Machine-learned estimates follow: all values approximate what the named method would give, and none is a calculation or measurement. Some random noise has been added.

If you need the separation energy per unit area (after relaxation, impurity kept on the side that minimizes the energy) for the Ag(001)/Ti-terminated Mn5Si3-type Ti₅Si₃(0001) stack with 10.5 sulfur atoms per square nanometre between the layers (remark: not checked against measurements), surrogate r2SCAN meta-GGA gives 0.75 J/m^2.
In surrogate r2SCAN meta-GGA, the segregation energy (best interface site versus semiconductor bulk, negative values favour pile-up) associated with Gd₅Si₃ on Si(111) with the Pt_i defect at the interface (remark: an idealized interface) is about -3.36 eV.
The predicted pairing energy for neutral defects (energy released on pairing) for the complex formed by O incorporated on the Si sublattice and P incorporated on the Ge sublattice in zinc-blende SiGe (F-43m, cubic, an ordered alloy), using surrogate HSE06 hybrid DFT, is 1.21 eV.
With exchange and correlation described by surrogate HSE06 hybrid DFT, the incremental binding energy (separate cluster and interstitial minus the combined complex, all neutral) for a vacancy with two Se on neighbouring lattice sites in Si after capturing the Au_i defect is 4.1 eV.
For the relaxed separation work (lower of the values for leaving the impurity on the film or on the substrate) for Ir(111) on B-type pentoxide-type Ta₂O₅(111) with 6.0 atoms of fluorine per square nanometre between them (remark: this method failed a lab check: a work of adhesion's change between two substrates), the surrogate r²SCAN+rVV10 value is about 1.41 J/m^2.
The predicted bulk-to-interface segregation energy for substitutional tin at the interface of TiPt₃ (relaxed from COD 1539263) on Si(100) (remark: an idealized interface), using surrogate r2SCAN meta-GGA, is -0.48 eV.
The surrogate HSE06 hybrid DFT value of the incremental binding energy (separate cluster and interstitial minus the combined complex, all neutral) for an interstitial ruthenium atom attached to the BiV cluster in diamond-cubic Ge (Fd-3m) is 2.8 eV.
For the palladium-carbon pair (Pd_Y–C_Y) in C-type Y₂O₃, the binding energy (positive if they attract) (between neutral defects) at the surrogate HSE06 hybrid DFT level of theory is 2.7 eV.
Within surrogate r²SCAN+rVV10, the relaxed work of separation (cost per unit area of detaching the film, with the impurity on the more favourable face) for Pt(001)/TiSi₂(001) (C54 type) with an amount of oxygen equivalent to 0.33 ML between film and substrate (remark: this method has passed no lab check, and failed one on pairs that react) comes to 4.0 J/m^2.
The surrogate HSE06 hybrid DFT value of the binding energy (positive if they attract) (between neutral defects) for the Cr–H complex (Cr$_{i}$–H$_{O}$) in bromellite (BeO) is 4.4 eV.
The predicted defect-pair binding energy for the nearest-neighbour configuration of the cobalt adatom and fluorine at a site normally held by S in 1L MoS₂ (remark: all defects neutral), using surrogate HSE06 hybrid DFT, is 1.19 eV.
For a system consisting of the Pb(001)/N-terminated antiperovskite-type Ti₃AlN(001) stack with a sheet density of 4.5e14 chlorine atoms per cm² between the layers (remark: this method has passed no lab check, and failed one on pairs that react), the surrogate r²SCAN+rVV10 relaxed interfacial work of separation is about 0.47 J/m^2.
Within the surrogate r2SCAN meta-GGA approximation, the interface segregation energy (referenced to the dopant inside the semiconductor, negative if the best interface site attracts it) for the MnSi/Ge(100) interface with selenium on a host lattice site (remark: an idealized interface) takes the value -2.3 eV.
With surrogate r2SCAN meta-GGA, the segregation energy (negative when the best interface site is more stable than a site inside the semiconductor) for tellurium substituting for Si at the Tl/Si(100) interface (remark: an idealized interface) is -2.4 eV.
The binding energy (positive if they attract) (between neutral defects) obtained with surrogate HSE06 hybrid DFT for a defect pair of Zr replacing Al and Zr at an interstitial site in rhombohedral perovskite AlLaO$_3$ is 0.1 eV.
The surrogate HSE06 hybrid DFT functional places the total binding energy (neutral cluster relative to all its separate neutral parts, positive if bound) for a cluster of one Be and two Ga substituted next to a vacancy in diamond-cubic Ge (Fd-3m) at 1.9 eV.
Next is a Li(i)-C(Si) pair in beta-silicon nitride, where surrogate HSE06 hybrid DFT puts the binding energy (positive if they attract) (between neutral defects) at 1.4 eV.
Surrogate r2SCAN meta-GGA interface segregation energy (lowest-energy interface site minus semiconductor bulk site) for substitutional tin on the Si site at the Nb₃Sn/Si(100) interface (remark: an idealized interface): -0.8 eV.
